# Learned estimates of DFT results for real and hypothetical materials

With ML-r2SCAN, we obtain for La$_3$HgSnS$_7$ (P6$_3$, no. 173) (remark: without LO-TO splitting) a top optical phonon of 359 cm-1. With ML-r2SCAN+U, we obtain for CuNi3B4O10 (P1) (remark: without LO-TO splitting) a top optical phonon of 1419 cm-1. With ML-r2SCAN+rVV10, we obtain for La$_2$SeS$_2$ (Immm, no. 71) (remark: without LO-TO splitting) a top optical phonon of 265 cm-1. With ML-r2SCAN, we obtain for Mg$_3$Ru$_2$O$_9$ (P$\bar{1}$, no. 2) (remark: without LO-TO splitting) a top optical phonon of 859 cm-1.